Learned estimates of DFT results for materials that may not exist (not simulated directly):

ML-r²SCAN run on orthorhombic BaMg2N4W (space group No. 31) finished: lattice vibrational free energy at 600 K = -48 meV per atom
ML-r²SCANh run on tetragonal HgSe4Sn3 (space group No. 121) finished: estimated smallest valence-to-conduction band separation at the same k-point = 1.06 eV
ML-r²SCAN run on orthorhombic NiRuY3 (space group No. 59) finished: quasi-static Q_LSPR (−ε1/ε2) at 633 nm = 0.05
ML-r²SCAN run on trigonal O6Pd2Sr (space group No. 162) finished: bulk modulus (K) = 94 GPa